Bi2ZnF12 [P-1] by ML-r2SCAN+rVV10 shifted to the HSE06 gap => birefringence at long wavelengths 0.0203
KW(SO₄)₂ [No. 14] by ML-r2SCAN shifted to the HSE06 gap => birefringence at long wavelengths 0.0256
PtRuF₆ [No. 2] by ML-r2SCAN+U shifted to the HSE06 gap => birefringence at long wavelengths 0.180
CaBa2GeSe4 [P2/m] by ML-r2SCAN+rVV10 shifted to the HSE06 gap => birefringence at long wavelengths 0.069
CaZrF₆ [No. 14] by ML-r2SCAN shifted to the HSE06 gap => birefringence at long wavelengths 0.0128
CuSnRhS₄ [No. 74] by ML-r2SCAN shifted to the HSE06 gap => birefringence at long wavelengths 0.059
Na7Li7H13C26N15 [I212121] by ML-r2SCAN+rVV10 shifted to the HSE06 gap => birefringence at long wavelengths 0.150
Ra₂LiNbPbO₇ [No. 2] by ML-r2SCAN shifted to the HSE06 gap => birefringence at long wavelengths 0.039
Li2BaTiSe4 [I-42m] by ML-r2SCAN+rVV10 shifted to the HSE06 gap => birefringence at long wavelengths 0.0225
stannite Cu₂MnGeSe₄ by ML-r2SCAN shifted to the HSE06 gap => birefringence at long wavelengths 0.117
Zn2CoWO6 [R3] by ML-r2SCAN+U shifted to the HSE06 gap => birefringence at long wavelengths 0.049
BaPtF₆ [No. 148] by ML-r2SCAN shifted to the HSE06 gap => birefringence at long wavelengths 0.043
ScNdO3 [P2/c] by ML-r2SCAN shifted to the HSE06 gap => birefringence at long wavelengths 0.054
FeIn₂Cl₂F₂ [No. 12] by ML-r2SCAN+U+rVV10 shifted to the HSE06 gap => birefringence at long wavelengths 0.203
CsYCdS₃ [No. 63] by ML-r2SCAN+rVV10 shifted to the HSE06 gap => birefringence at long wavelengths 0.100
InKAg₂F₆ [No. 146] by ML-r2SCAN shifted to the HSE06 gap => birefringence at long wavelengths 0.0055